A fitted model's guesses for possibly hypothetical materials.

Within ML-r2SCAN meta-GGA, v_O[0] in trigonal Cd2OS in P3m1 (oxygen chemical potential at its upper limit) is found to have an E_form of 2.54 eV. Within ML-r²SCAN+rVV10, v_Te[0] in monoclinic Li2CdGeTe3S in Cm (tellurium chemical potential at its upper limit) is found to have an E_form of 1.61 eV. Within ML-r2SCAN meta-GGA, v_Fe[0] in tetragonal MnFe2Ga3 in P4/mmm (iron chemical potential at its upper limit) is found to have an E_form of 0.41 eV. Within ML-r²SCAN+U, v_O[0] in tetragonal HgSb2O6 in P42/mnm (oxygen chemical potential at its upper limit) is found to have an E_form of 2.54 eV. Within ML-r2SCAN meta-GGA, v_H[0] in monoclinic C5H12ClNO in P21/c (hydrogen chemical potential at its upper limit) is found to have an E_form of 1.88 eV. Within ML-r2SCAN meta-GGA, v_Sn[0] in tetragonal Mn2Sn3 in I-42m (tin chemical potential at its upper limit) is found to have an E_form of 0.76 eV. A neutral Sn vacancy in Au3Sn5Sb in P2/m (Sn-rich) was studied in ML-r2SCAN meta-GGA, where its E_form equals 0.67 eV. A neutral O vacancy in Gd2AsO5 in P-1 (O-rich) was studied in ML-r2SCAN meta-GGA, where its E_form equals 2.84 eV.